- RhPdGaAl (P4mm): ML-DFT (r2SCAN) density of states at the Fermi level 0.34 per eV per atom
- YMgZn₃ (P4₂/mmc): ML-DFT (r2SCAN) density of states at the Fermi level 0.49 per eV per atom